Estimates for ideal, clean interfaces

ML-predicted r²SCAN+rVV10 run on V₃B₄ (001)/BiInO₃ (110) junction (remark: this method failed a lab check: work of separation) finished: W_sep = 2.06 J/m²
ML-predicted r²SCAN+rVV10 run on CeO₂ (111)/BaAu₂P₄ (001) junction finished: W_sep = 0.97 J/m²
ML-predicted r²SCAN+rVV10 run on Th (100)/Ti₂Se (110) junction finished: W_sep = 2.69 J/m²
ML-predicted r²SCAN+rVV10 run on P-3m1 Pr2O2S(01-11) on Pnma BaH2(100) finished: W_sep = 0.94 J/m²
ML-predicted r²SCAN+rVV10 run on MoB₂ (101̄4)/Mo (111) junction finished: W_sep = 4.06 J/m²
ML-predicted r²SCAN+rVV10 run on Ac (110)/InSe (0001) (P6̄m2) junction (remark: this method failed a lab check: work of separation) finished: W_sep = 1.87 J/m²
ML-predicted r²SCAN+rVV10 run on SrBi₂O₄ (100)/Ag₂SeO₄ (011) junction finished: W_sep = 0.54 J/m²
ML-predicted r²SCAN+rVV10 run on Fm-3m NbN(100) on P4/nmm NaMgAs(001) (remark: this method failed a lab check: work of separation) finished: W_sep = 0.54 J/m²
ML-predicted r²SCAN+rVV10 run on Cu₃Al (001)/CsO (011) junction (remark: this method failed a lab check: work of separation) finished: W_sep = 0.48 J/m²
ML-predicted r²SCAN+rVV10 run on HoHg (111)/LuRh₂ (111) junction finished: W_sep = 3.94 J/m²
ML-predicted r²SCAN+rVV10 run on Rh (111)/MoB (110) interface (remark: this method has passed no lab check, and failed one on pairs that react) finished: W_sep = 4.65 J/m²
ML-predicted r²SCAN+rVV10 run on Nb₃Se₄ (101̄0)/AlF₃ (101̄4) junction (remark: this method failed a lab check: work of separation) finished: W_sep = 0.75 J/m²